Predictions of a model fitted to DFT (not simulated directly):

Calculations on Ga2 Zn1 Zr1 in P4/mmm with ML-DFT-r2SCAN yield a bulk modulus of 111 GPa.
Calculations on Fe3 Mo16 Sc4 in P-42m with ML-DFT-r2SCAN yield a bulk modulus of 187 GPa.
Calculations on Ba2 P1 Pd6 Si1 in R-3m with ML-DFT-r2SCAN yield a bulk modulus of 97 GPa.
With ML-DFT-r2SCAN, we obtain for In3 La6 Mg1 N2 in Cm a bulk modulus of 52 GPa.